formula  functional  remark  work of separation W_sep [J m-2]
P4/mmm MnAl(001) on P63/mmc MoTe2(0001)  ML-r²SCAN+rVV10  this method failed a lab check  1.07
TiSi2(021) [Cmcm] on ZrIr3(111) [Pm-3m]  ML-r²SCAN+rVV10  this method failed a lab check  4.53
Na(110) [Im-3m] on InGaO3(0001) [P6_3/mmc]  ML-r²SCAN+rVV10  this method failed a lab check  1.54
LaMg(100) [Pm-3m] on AlInP2(100) [P-4m2] [zincblende (110)]  ML-r²SCAN+rVV10  this method failed a lab check  2.24
CdCN2(11-20) [R-3m] on Sb2S3(100) [Pnma]  ML-r²SCAN+rVV10  this method failed a lab check  0.38
BeS(110) [F-43m] on Sc2S3(001) [Fddd]  ML-r²SCAN+rVV10  this method failed a lab check  0.63
TiRu(100) [Pm-3m] on InGa3N4(010) [Cm] [wurtzite (11-20)]  ML-r²SCAN+rVV10  this method failed a lab check  3.58
Fm-3m Ni(100) on I4/mmm TiGa3(001)  ML-r²SCAN+rVV10  this method failed a lab check  4.75
Cs(100) [Im-3m] on NbP(001) [I4_1md]  ML-r²SCAN+rVV10  this method failed a lab check  1.04
R-3m LiRhO2(10-14) on R3m BaTiO3(11-20)  ML-r²SCAN+rVV10  this method failed a lab check  1.20
ZnO(10-10) [P6_3mc] on Sr3Sn2O7(100) [Cmcm]  ML-r²SCAN+rVV10  this method failed a lab check  1.64
PtGe(001) [Pnma] on Na2S(110) [Fm-3m]  ML-r²SCAN+rVV10  this method failed a lab check  0.82
Fm-3m KF(100) on Fd-3m Si(110)  ML-r²SCAN+rVV10  this method failed a lab check  0.36
TaN(100) [Fm-3m] on ZnSiO3(100) [C2/c]  ML-r²SCAN+rVV10  this method failed a lab check  1.67
Ta2AlC(0001) [P6_3/mmc] on BaTiF6(11-20) [R-3m]  ML-r²SCAN+rVV10  this method failed a lab check  1.14
CaMg2As2(0001) [P-3m1] on WTe2(001) [Pmn2_1]  ML-r²SCAN+rVV10  this method failed a lab check  0.44
C2/c Nb2O5(001) on Pa-3 MgSe2(100)  ML-r²SCAN+rVV10  this method failed a lab check  0.61
R-3m Bi4Se3(0001) on P6/mmm ZrB2(0001)  ML-r²SCAN+rVV10  this method failed a lab check  2.78
Fm-3m NaF(100) on P3221 SiO2(10-10)  ML-r²SCAN+rVV10  this method failed a lab check  1.46
Ti(10-10) [P6_3/mmc] on Hf(0001) [P6_3/mmc]  ML-r²SCAN+rVV10  this method failed a lab check  4.05
PtSi(011) [Pnma] on Co(111) [Fm-3m]  ML-r²SCAN+rVV10  this method failed a lab check  3.31
Ti3AlN(100) [Pm-3m] on Sb2Te(0001) [P-3m1]  ML-r²SCAN+rVV10  this method failed a lab check  1.61
Sm2O2S(0001) [P-3m1] on TaON(100) [P2_1/c], coincidence cell 2  ML-r²SCAN+rVV10  this method failed a lab check  1.64
MoSi2(110) [I4/mmm] on Cu3NbS4(100) [P-43m]  ML-r²SCAN+rVV10  this method failed a lab check  1.23